SrCaScRuO6 [P21], at 300 K | ML-r2SCAN | monoisotopic lattice thermal conductivity 3.9 W/mK
Bi2SnS4 [R-3m, No. 166], at 300 kelvin | ML-r2SCAN+rVV10 | monoisotopic lattice thermal conductivity 1.66 W/mK
FeBiF6 [P-31c, No. 163], at 300 kelvin | ML-r2SCAN+U | monoisotopic lattice thermal conductivity 1.43 W/mK
Mn5TiO12 [C2/m, No. 12], at 300 kelvin | ML-r2SCAN+U+rVV10 | monoisotopic lattice thermal conductivity 50 W/mK
Zn2GaSe2N [R3m, No. 160], temperature: 300 | ML-r2SCAN | mean κ_lat at 300 K with no phonon–isotope scattering (r2SCAN phonon BTE) 18.8 W/mK
NdPr3In4O12 [Pm, No. 6] | ML-r2SCAN | mean κ_lat at 300 K with no phonon–isotope scattering (r2SCAN phonon BTE) 3.8 W/mK
In(TeO3)F [P2_1/m, No. 11], at 300 kelvin | ML-r2SCAN+U | monoisotopic lattice thermal conductivity 2.96 W/mK
CaCuSn2O6 [R3, No. 146], temperature: 300 | ML-r2SCAN | mean κ_lat at 300 K with no phonon–isotope scattering (r2SCAN phonon BTE) 6.0 W/mK
ScSiHgPS6 [Cm, No. 8] | ML-r2SCAN+D4 | mean κ_lat at 300 K with no phonon–isotope scattering (r2SCAN phonon BTE) 1.30 W/mK
NaCaBi [P-62m, No. 189] | ML-r2SCAN+rVV10 | mean κ_lat at 300 K with no phonon–isotope scattering (r2SCAN phonon BTE) 2.13 W/mK
SrMnSi2Sn2Ge2S14 [Fdd2, No. 43], at 300 kelvin | ML-r2SCAN+rVV10 | monoisotopic lattice thermal conductivity 0.68 W/mK
RhTaO4 [P2, No. 3] | ML-r2SCAN+rVV10 | mean κ_lat at 300 K with no phonon–isotope scattering (r2SCAN phonon BTE) 16.3 W/mK